Mg2CdBN3 in P63/mmc
functional: ML-DFT-r2SCAN
lattice vibrational free energy at 200 K: 73.7 meV per atom

ordered Mg$_{0.5}$Cd$_{0.5}$CuTe$_{2}$ in I$\bar{4}$2m
functional: ML-r²SCAN+rVV10
lattice vibrational free energy at 200 K: -13.4 meV per atom

MnZrSnO6 in P42nm
functional: ML-r²SCAN+U
lattice vibrational free energy at 200 K: 64.2 meV per atom

Gd1 Mg2 O6 Sc1 in R3
functional: ML-DFT-r2SCAN
lattice vibrational free energy at 200 K: 56.4 meV per atom

Rb2Na2Zr5Sc2S16 in Pmc21
functional: ML-r²SCAN+rVV10
lattice vibrational free energy at 200 K: 15.5 meV per atom

As3 K2 in Fmmm
functional: ML-r²SCAN+rVV10
lattice vibrational free energy at 200 K: -12.7 meV per atom

Na3PaNbI3O5 in P-1
functional: ML-r²SCAN+rVV10
lattice vibrational free energy at 200 K: 19.6 meV per atom

Ir1 P1 Sn1 in P2$_{1}$/c
functional: ML-DFT-r2SCAN
lattice vibrational free energy at 200 K: 15.8 meV per atom

Hg2 In1 Li1 Se2 Te5 in I$\bar{4}$2m
functional: ML-r²SCAN+rVV10
lattice vibrational free energy at 200 K: -22.6 meV per atom

Er1 Ga3 In4 S12 in R32
functional: ML-DFT-r2SCAN
lattice vibrational free energy at 200 K: 15.6 meV per atom

Mo2 O21 Rb2 W6 Y2 in Fd$\bar{3}$
functional: ML-r²SCAN+U
lattice vibrational free energy at 200 K: 53.9 meV per atom

Cr3 Cs1 Se3 in P6$_{3}$/mcm
functional: ML-r²SCAN+rVV10
lattice vibrational free energy at 200 K: -1.9 meV per atom

Li1 O2 Tm1 in Pnma
functional: ML-DFT-r2SCAN
lattice vibrational free energy at 200 K: 53.1 meV per atom

Ba7 Si4 in I4$_{1}$md
functional: ML-DFT-r2SCAN
lattice vibrational free energy at 200 K: -20.8 meV per atom

Au1 Mg3 Ru5 Si12 in P6$_{3}$/mmc
functional: ML-DFT-r2SCAN
lattice vibrational free energy at 200 K: 32.7 meV per atom

AgGaCr4S8 in F-43m
functional: ML-DFT-r2SCAN
lattice vibrational free energy at 200 K: 30.4 meV per atom